Surrogate-model predictions

We ran estimated r2SCAN on In migration by the interstitial mechanism in SiC (P63mc) (4H, charge +1) and found that its diffusion barrier is 2.22 eV.

We ran estimated HSE06 on the first-neighbour pair formed by an interstitial Ni atom and one Zr atom in place of a host Zn atom in wurtzite ZnO and found that its energy released by the reaction Zr_Zn(+2) + Ni_i(0) + e⁻ → Zr_Zn–Ni_i(+1) is 0.13 eV.

We ran ML-predicted HSE06 on the Be_Al-F_i complex in rhombohedral LaAlO3 (remark: shallow levels aren't counted) and found that its transition level above valence band (0/-2) is 1.46 eV.

When the +2 state of the interstitial Ge atom in In2O3 (Ia-3) (bixbyite) is calculated with ML-predicted r2SCAN, the migration barrier is 1.39 eV.

When the nearest-neighbour configuration of an extra Cr atom between lattice sites and Cr at an interstitial site in periclase (MgO) is calculated with ML-HSE06 (remark: shallow levels aren't counted), the +1/0 thermodynamic level (from VBM) is 5.08 eV.

When migration of interstitial Ru in TiO2 (P42/mnm) (rutile, charge +1) is calculated with estimated r2SCAN, the migration barrier is 1.78 eV.

When titanium on the tungsten site beside magnesium on the tungsten site in bulk 2H-WSe2 is calculated with ML-predicted HSE06, the energy gain upon Mg_W(0) + Ti_W(0) → Mg_W–Ti_W(0) is 0.66 eV.

We ran ML-estimated HSE06 on a nearest-neighbor pair of substitutional strontium on the silicon sublattice and arsenic at a silicon site in α-quartz SiO2 and found that its binding energy of the neutral pair is 3.89 eV.

When a Ba atom occupying a Ge site paired with Te substituting for Ge in Ge-I is calculated with surrogate HSE06, the binding energy evaluated at the conduction band's bottom is 1.58 eV.

We ran estimated HSE06 on the first-neighbour pair formed by F occupying one O site and Fe substituting for Al in alpha-Al2O3 (R-3c) (remark: shallow levels aren't counted) and found that its position of the -1/-2 level above the VBM is 7.58 eV.

We ran estimated HSE06 on the As_O-Ca_Sn complex in rutile SnO2 (P42/mnm) and found that its binding energy with the Fermi level at the conduction band's bottom is -0.21 eV.

When Mg_N + V_N complex in TaN (WC-type) is calculated with ML-predicted r2SCAN, the migration energy is 4.69 eV.